compound  space group  case  functional  remark  result
amorphous Fe67Nb23Si10  -  -  ML-DFT (r2SCAN)  a learned potential made the glass  ΔEf 0.0 eV per atom
amorphous 28.5K2O-53HfO2-14.6ZrO2-4Al2O3 (mol%)  -  -  ML-r2SCAN with HSE06's shift  a learned potential made the glass; this method failed a lab check  predicted Tauc gap energy ET 5.2 eV
interface between a-Si0.8Sc0.2O1.9 and silicon  -  -  ML-r2SCAN with hybrid band edges  a learned potential made the glass; this method failed a lab check  CBO (Si0.8Sc0.2O1.9 relative to Si) 2.7 eV
monoclinic La2Zr2O7 (lanthanum zirconate)  C2/m  point defect Cl_O, at the defect's most favorable μ limit  ML-r2SCAN with HSE06 band edges  further charges may be stable  defect formation enthalpy with the Fermi energy at midgap -0.2 eV